Estimates, from a fitted model

# ML-estimated Debye θ [K]; ML-estimated room-temperature thermal conductivity [W/(m K)]; ML-estimated bulk modulus [GPa]
YNbSb: 260 11 96
Cu0.95Pd0.05: 340 250 145
V0.92Mn0.08Si: 640 8 179
GeLiMgMn (F-43m): 370 3.1 62
Ga2O4V (C2/c): 530 5.7 176
Pb2Sb2Y: 170 12 48.3
In5N: 180 8 48.6
BaPd: 160 1.4 36.1
AuSeBr7 (P1): 110 0.64 10.4
HfPt2In: 200 15 181
Re7V3: 340 15 326
NbPTiW: 430 18 223
Ag0.4Te2Pd0.6: 180 12 59
ZrS1.02Se0.98: 240 6.6 37.0
BiLaOSTe: 200 1.2 53
Ag9Mn3Nd2P7: 250 1.3 88
AlAs6Ga5: 340 12 75
GeO2S5: 230 3.0 12.4
CsPt2S2: 130 3.7 28.3
LiPd2: 290 71 118
As2Ba2CuMn2O2: 260 2.1 63
CdH2: 240 3.7 28.4
Br13Si2Ta3: 140 1.0 15.2
Cu0.92Co2.07O0.2S3.8: 360 5.2 118
NaBH3C6Cl5: 210 1.5 10.5
W8Al41: 540 36 128
Ba0.92Ni4Sb2.1Sn9.9: 250 18 82
Mn2Sb0.98Bi0.02: 220 4.5 52
BiMnNb (F-43m): 240 9 98